Calculated results with some random noise added

Within approximate HSE06, the nearest-neighbour configuration of substitutional La on the Hf site and Mg on the Hf sublattice in monoclinic HfO2 is found to have a binding energy (positive if they attract) (Fermi level at mid-gap) of -0.78 eV.